## Ti on an a-ZrO₂ substrate
ML-DFT-r2SCAN results
remark: a learned potential made the glass; this method failed a lab check
effective work function: 3.73 eV

## triclinic Ta₂O₉ (P1̄), Vac_Ta, in the growth that favours it most
ML-r²SCAN+rVV10 with HSE06 band edges results
remark: further charges may be stable
formation energy with Fermi level in mid gap: 3.91 eV